Estimates for ideal, clean interfaces

Calculations on cubic Na(110) on hexagonal LaZn5(0001) with surrogate r2SCAN+rVV10 yield a work of separation of 1.23 J/m². With surrogate r2SCAN+rVV10, we obtain for P63/mmc Ti(10-11) on P-1 CaGe2O5(010) (remark: this method failed a lab check: work of separation) a work of separation of 3.21 J/m². Calculations on orthorhombic GeAsSe(001) on orthorhombic Ba2ZnBi2(010) with surrogate r2SCAN+rVV10 yield a work of separation of 0.56 J/m². Calculations on Fm-3m ThN(100) on I222 Ag2BaSnSe4(001) with surrogate r2SCAN+rVV10 (remark: this method failed a lab check: work of separation) yield a work of separation of 1.59 J/m².